Estimates, from a fitted model

Columns: ML-estimated band gap [eV]; ML-estimated dielectric constant
Mo0.84W0.16Se2 1.53 13.6
Eu2S3 1.69 15.9
Cd0.95Ga0.05O 2.71 18.0
rhombohedral YSmO3 (R-3c) 5.45 22.3
Sr3GeSb2S8 1.90 17.1
ZnI1.84Br0.16 4.21 6.1
potassium hexachlorohafnate(IV) 5.06 7.9
CaTbH5 2.74 15.0